Properties predicted by machine learning for known or invented materials:

According to ML-r2SCAN+rVV10 with HSE06 band edges, the BP(110) (F-43m)/RbLaO2(0001) (R-3m) interface has a valence band step from RbLaO2 to BP of -0.47 eV.

At the ML-r2SCAN level, Sc0.33Ta0.28Ge0.39 metallic glass (remark: a learned potential made the glass) shows a total dielectric constant (electronic + ionic) of 18.2.

At the ML model of a learned potential level, amorphous silicon scandium titanium oxide (Sc/(Si+Sc+Ti) = 0.06, Ti/(Si+Sc+Ti) = 0.04) shows a ρ_mass of 2.22 g/cm^3.

According to ML-r2SCAN, La2Sr (Pnma) has a predicted Eg of 0.00 eV.

At the ML-r2SCAN with HSE06 band edges level, ZrCr2 on GaN(10-10) (remark: this method failed a lab check) shows a Schottky barrier height for electrons of 0.83 eV.

At the ML-r2SCAN level, CsLi2TlTiO4 (Pbam) shows a static k value of 13.1.

According to ML-r2SCAN, quasi-harmonic to first order, magnesium orthovanadate (C2/c) has a r2SCAN-calculated average linear thermal expansivity at T = 300 K of 9.2 ppm/K.

According to ML-r2SCAN, crystalline W3Ta on amorphous HfO2 with 4.5 O/nm² between them (remark: a learned potential made the glass) has an unrelaxed W_sep of 3.35 J/m².